Values estimated by a neural network for known or invented materials:

ML-r2SCAN gives In1 O2 Os1 in R-3m a product of resistivity and electron mean free path along the most favourable axis of 10 ×10⁻¹⁶ Ω m².

ML-r2SCAN predicts that O1 Sc1 Y2 Zr1 in P4/mmm has a product of resistivity and electron mean free path along the most favourable axis of 19 ×10⁻¹⁶ Ω m².

ML-r2SCAN predicts that ordered Ba1.5Ca0.5YMnIn in Cmce has a product of resistivity and electron mean free path along the most favourable axis of 39 ×10⁻¹⁶ Ω m².

ML-r2SCAN gives Al1 Cd2 Rh3 in P4/mmm a product of resistivity and electron mean free path along the most favourable axis of 11 ×10⁻¹⁶ Ω m².

ML-r2SCAN gives Bi1 Si2 Ti5 in I4/mcm a product of resistivity and electron mean free path along the most favourable axis of 15 ×10⁻¹⁶ Ω m².

ML-r2SCAN gives Zr2UV3CoNi in P1 a product of resistivity and electron mean free path along the most favourable axis of 19 ×10⁻¹⁶ Ω m².

ML-r2SCAN+rVV10 gives Au2 Cu4 Ra8 Rh1 Zn1 in Pc a product of resistivity and electron mean free path along the most favourable axis of 32 ×10⁻¹⁶ Ω m².

ML-r2SCAN predicts that Ca4 Ir1 Rh1 in C2/c has a product of resistivity and electron mean free path along the most favourable axis of 25 ×10⁻¹⁶ Ω m².

ML-r2SCAN+rVV10 predicts that Ba8PdN2 in C2/m has a product of resistivity and electron mean free path along the most favourable axis of 56 ×10⁻¹⁶ Ω m².

ML-r2SCAN gives Fe6Rh5Pd in Immm a product of resistivity and electron mean free path along the most favourable axis of 9 ×10⁻¹⁶ Ω m².

ML-r2SCAN gives Ga6 La1 Pd4 in P-6m2 a product of resistivity and electron mean free path along the most favourable axis of 9 ×10⁻¹⁶ Ω m².

ML-r2SCAN predicts that CoRuSb6 in C2/m has a product of resistivity and electron mean free path along the most favourable axis of 33 ×10⁻¹⁶ Ω m².

ML-r2SCAN predicts that Sn3 Sr2 V2 in Cmcm has a product of resistivity and electron mean free path along the most favourable axis of 39 ×10⁻¹⁶ Ω m².

ML-r2SCAN predicts that Ba3 La3 O14 Sn6 in Fmm2 has a product of resistivity and electron mean free path along the most favourable axis of 41 ×10⁻¹⁶ Ω m².

ML-r2SCAN gives Ga1 Ni2 Sc2 in C2/c a product of resistivity and electron mean free path along the most favourable axis of 12 ×10⁻¹⁶ Ω m².

ML-r2SCAN gives Ni15 Zn4 Zr1 in P4/mmm a product of resistivity and electron mean free path along the most favourable axis of 12 ×10⁻¹⁶ Ω m².